amorphous Si54Ti28Nb18 oxide by ML-r2SCAN+rVV10 (remark: a learned potential made the glass) => density (d) 2.9 g/cm3
Sb₂MoSeNO₁₀ (P1̄) by ML-r²SCAN => bulk modulus 27 GPa
Ag₄Cu₄Ga₃In₃ (100) (I4/m) by ML-r²SCAN => E_vac − E_F 4.3 eV
Li2TlBi3S6 (C2/m), Pt on Bi's site, in the growth that favours it most by ML-r2SCAN+rVV10 with HSE06 band edges (remark: further charges may be stable) => formation energy for E_F in the middle of the band gap 1.0 eV